Compound & Space group & System & Functional & Remark & Result \\
\hline
YAs/3C-SiC(100) Schottky junction & - & - & ML-r2SCAN & - & interface energy E_int 2.39 J m⁻² \\
InxAl1−xP (x = 0.3125)/AlAs1−xPx (x = 0.0625) interface on GaAs(001) & - & - & ML-HSE06+SOC & this method failed a lab check & E_v(first layer) - E_v(second layer) -0.23 eV \\
amorphous Si58N42 at 2.488 g/cm³ & - & - & ML-r²SCAN+rVV10 & a learned potential made the glass & Young's modulus (Y) 167 GPa \\
CaNbSbO6 & P-31c & - & ML-r2SCAN & - & total (electronic + ionic) dielectric constant 14.8 \\
PrPd2Al5S8(SH)2 & Amm2 & - & ML-r2SCAN & - & formation energy per atom -1.15 eV atom⁻¹ \\
La4Sn2N (lanthanum tin nitride) & I4/mmm & (213) surface & ML-r2SCAN & - & surface energy per unit area 0.83 J m⁻² \\
cubic CsF(100) on cubic Th3P4(100) & - & - & ML-r²SCAN+rVV10 & this method failed a lab check & work of separation (WoS) 0.84 J m⁻² \\
Gd2S3 (gadolinium sulfide) & P2 & - & ML-HSE06 & - & formation energy per atom -2.27 eV atom⁻¹ \\
BaNi21Au8O9 (barium nickel gold oxide) & Pm-3m & (100) surface & ML-r2SCAN & - & O adsorption energy (r2SCAN) 0.94 eV \\
Mo & Im-3m & dilute Nb solute & ML-r2SCAN & - & enthalpy of solution from the pure element -0.48 eV \\
MgGe4Te5 & R-3m & Ge vacancy, in the growth environment that most promotes this defect & ML-r²SCAN+rVV10 with HSE06 band edges & further charges may be stable & formation energy ΔE_f with the Fermi level at the center of the bandgap -0.77 eV \\
SrIn2Se4 & I422 & (112) surface, from the bulk band edges & ML-r2SCAN & - & ionization energy 6.08 eV \\
La3LuO6 & Ia-3 & - & ML-r2SCAN & - & orientation-averaged linear expansion coefficient α(300 K) 7.7 ppm/K \\
a-GeO2-In2O3-Ga2O3 (molar ratio 78:15.2:6.7) & - & - & ML-r2SCAN & a learned potential made the glass & total dielectric constant (electronic + ionic) 9.8 \\
Ga & P6_3/mmc & dilute Cu dopant & ML-r2SCAN & - & enthalpy of solution from the pure element 0.25 eV \\
InxGa1−xSb (x = 0.125)/InxGa1−xP (x = 0.625) interface on InP(001) & - & - & ML-HSE06+SOC & this method failed a lab check & E_c(second layer) - E_c(first layer) -0.34 eV \\
a-Se65Si24Ge11 & - & - & ML-r²SCAN+rVV10 & a learned potential made the glass & gravimetric density 3.49 g/cm³ \\
monoclinic HfTe3(10-1) on antifluorite Mg2Si(110) & - & - & ML-r²SCAN+rVV10 & this method failed a lab check & work of separation (WoS) 0.84 J m⁻² \\
InZr/a-Al2O3 & - & - & ML-r2SCAN & a learned potential made the glass; this method failed a lab check & Φ_m,eff 3.89 eV \\
P63/mmc V2AlC(0001) on Fd-3m Si(100), fit 4 & - & - & ML-r²SCAN+rVV10 & this method failed a lab check & work of separation (WoS) 4.02 J m⁻² \\
Ra6YTl(BO3)6 & R-3 & - & ML-HSE06 & - & ε_inf 3.27 \\
Ba3SnP4 & Pnma & (021) surface, from the bulk band edges & ML-r2SCAN & - & ionization energy 3.18 eV \\
crystalline Zr3HfN4/a-ZrO2, interfacial oxygen 2 nm⁻² & - & - & ML-r2SCAN & a learned potential made the glass & unrelaxed W_sep 4.36 J m⁻² \\
HfTi2N2 (hafnium titanium nitride) & C2/m & - & ML-r2SCAN & - & bulk modulus 216 GPa \\